| Crystal | Method | Remark | Result |
|---|---|---|---|
| I41/amd TiO2(112) on top of Fm-3m NdN(100) | ML-r²SCAN+rVV10 with HSE06 band edges | 4f levels left out | conduction band offset E_c(TiO2) − E_c(NdN) -0.2 eV |
| Pmn21 Cu2HgSiSe4(010) on top of F-43m ZnSe(111)A | ML-r²SCAN+rVV10 with HSE06 band edges | - | conduction band offset E_c(Cu2HgSiSe4) − E_c(ZnSe) -1.4 eV |
| P-3m1 CaCd2Sb2(0001) on top of P42/mbc PdSe(001) | ML-r²SCAN+rVV10 with HSE06 band edges | - | conduction band offset E_c(CaCd2Sb2) − E_c(PdSe) 0.5 eV |
| P-3m1 CaMg2Bi2(0001) on top of R-3c GaF3(10-14) | ML-r²SCAN+rVV10 with HSE06 band edges | - | conduction band offset E_c(CaMg2Bi2) − E_c(GaF3) 0.0 eV |
| P31c Si3N4(10-10) on top of P42/mnm SnO2(110) | ML-r²SCAN+rVV10 with HSE06 band edges | - | conduction band offset E_c(Si3N4) − E_c(SnO2) 5.1 eV |
| Pa-3 MgTe2(110) on top of Pnma MoO3(100) | ML-r²SCAN+rVV10 with HSE06 band edges | - | conduction band offset E_c(MgTe2) − E_c(MoO3) 1.2 eV |
| R-3m RbNdO2(0001) on top of P4/nmm SnO(001) | ML-r²SCAN+rVV10 with HSE06 band edges | 4f levels left out | conduction band offset E_c(RbNdO2) − E_c(SnO) 4.3 eV |
| Fm-3m LiCl(100) on top of I-42d SiO2(110) | ML-r²SCAN+rVV10 with HSE06 band edges | - | conduction band offset E_c(LiCl) − E_c(SiO2) 1.5 eV |
| R32 Ga7Te10(01-12) on top of Fm-3m MgO(100) | ML-r²SCAN+rVV10 with HSE06 band edges | - | conduction band offset E_c(Ga7Te10) − E_c(MgO) -2.8 eV |
| Pnma GdGaO3(001) on top of I-43m Ca4Al6O13(100) | ML-r²SCAN+rVV10 with HSE06 band edges | 4f levels left out | conduction band offset E_c(GdGaO3) − E_c(Ca4Al6O13) 0.4 eV |
| Pbcm TlF(001) on top of Cmcm Gd3NbO7(111) | ML-r²SCAN+rVV10 with HSE06 band edges | 4f levels left out | conduction band offset E_c(TlF) − E_c(Gd3NbO7) -0.5 eV |
| Fm-3m GeTe(100) on top of Immm Sr2PdO3(001) | ML-r²SCAN+rVV10 with HSE06 band edges | - | conduction band offset E_c(GeTe) − E_c(Sr2PdO3) -0.7 eV |
| R-3m CaCN2(01-12) on top of P3221 SiO2(10-10) | ML-r²SCAN+rVV10 with HSE06 band edges | - | conduction band offset E_c(CaCN2) − E_c(SiO2) -0.5 eV |
| Fd-3m C(100) on top of R-3m RbSmSe2(10-14) | ML-r²SCAN+rVV10 with HSE06 band edges | 4f levels left out | conduction band offset E_c(C) − E_c(RbSmSe2) 2.8 eV |
| I-42d CuGaS2(101) on top of P-4m2 CdZnTe2(112) [zincblende (110)] | ML-r²SCAN+rVV10 with HSE06 band edges | - | conduction band offset E_c(CuGaS2) − E_c(CdZnTe2) 0.4 eV |
| Cmc21 K2S3(110) on top of P4/ncc Sr3SiO5(110) | ML-r²SCAN+rVV10 with HSE06 band edges | - | conduction band offset E_c(K2S3) − E_c(Sr3SiO5) -2.6 eV |